Estimates for ideal, clean interfaces

formula, functional, remark, result
Os(0001) on WO2(100) (tugarinovite structure), ML-r²SCAN+rVV10, "this method has passed no lab check, and failed one on pairs that react", reversible work per unit area to separate the interface into two free surfaces 2.28 J m⁻²
PtSb(10-10)/TiSe2(0001) junction, ML-r²SCAN+rVV10, -, work per unit area to separate the interface into two free surfaces 0.37 J m⁻²
TiRe(110)/Cs(111) junction, ML-r²SCAN+rVV10, -, work per unit area to separate the interface into two free surfaces 1.06 J m⁻²
Nb3Si2(100)/FePd(001) junction, ML-r²SCAN+rVV10, -, work per unit area to separate the interface into two free surfaces 5.41 J m⁻²
Nb5N6(0001)/PtIn2(111) junction, ML-r²SCAN+rVV10, -, work per unit area to separate the interface into two free surfaces 1.97 J m⁻²
Cr3Si(111)/LaSb(100) junction, ML-r²SCAN+rVV10, -, work per unit area to separate the interface into two free surfaces 2.35 J m⁻²
HfH2(101)/RuAl2(101) junction, ML-r²SCAN+rVV10, this method failed a lab check: work of separation, work per unit area to separate the interface into two free surfaces 2.62 J m⁻²
Mg(0001)/InVO4(010) junction, ML-r²SCAN+rVV10, this method failed a lab check: work of separation, work per unit area to separate the interface into two free surfaces 1.99 J m⁻²
Cu3Au(111) deposited on C-ended Ti3AlC(111) (antiperovskite type), ML-r²SCAN+rVV10, "this method has passed no lab check, and failed one on pairs that react", reversible work per unit area to separate the interface into two free surfaces 3.04 J m⁻²
cubic La(110)/Au(111) junction, ML-r²SCAN+rVV10, -, work per unit area to separate the interface into two free surfaces 3.36 J m⁻²
NiSi2(111)/Li(111) junction, ML-r²SCAN+rVV10, -, work per unit area to separate the interface into two free surfaces 2.23 J m⁻²
Co2FeSi(111)/Tb(10-11) junction, ML-r²SCAN+rVV10, -, work per unit area to separate the interface into two free surfaces 3.78 J m⁻²
TbZn(111)/TaO2(101) junction, ML-r²SCAN+rVV10, -, work per unit area to separate the interface into two free surfaces 2.51 J m⁻²
BaZrO3(100)/Sr4As2O(001) junction, ML-r²SCAN+rVV10, -, work per unit area to separate the interface into two free surfaces 1.41 J m⁻²
Bi3Se4(0001)/Ag2ZnSiS4(010) junction, ML-r²SCAN+rVV10, this method failed a lab check: work of separation, work per unit area to separate the interface into two free surfaces 0.29 J m⁻²
hexagonal Co(0001)/MgSb2O6(001) junction, ML-r²SCAN+rVV10, this method failed a lab check: work of separation, work per unit area to separate the interface into two free surfaces 2.88 J m⁻²
Ti2AlN(0001)/CaF2(111) junction, ML-r²SCAN+rVV10, this method failed a lab check: work of separation, work per unit area to separate the interface into two free surfaces 0.76 J m⁻²
Im-3m W(100) on Im-3m Na(111), ML-r²SCAN+rVV10, -, work per unit area to separate the interface into two free surfaces 1.4 J m⁻²
hexagonal CdSe(11-20)/LiI(111) junction, ML-r²SCAN+rVV10, -, work per unit area to separate the interface into two free surfaces 0.3 J m⁻²
Co2MnGe(100)/Pt3Ge(101) junction, ML-r²SCAN+rVV10, -, work per unit area to separate the interface into two free surfaces 3.89 J m⁻²
BAs(100)/Ag3PS4(100) junction, ML-r²SCAN+rVV10, -, work per unit area to separate the interface into two free surfaces 1.42 J m⁻²
I41/amd HfSiO4(101) on Pnnm PtO2(100), ML-r²SCAN+rVV10, -, work per unit area to separate the interface into two free surfaces 1.72 J m⁻²
CaSO4(100)/La2O2Te(101) junction, ML-r²SCAN+rVV10, -, work per unit area to separate the interface into two free surfaces 0.54 J m⁻²
NbRh3(111)/K2S(111) junction, ML-r²SCAN+rVV10, this method failed a lab check: work of separation, work per unit area to separate the interface into two free surfaces 0.93 J m⁻²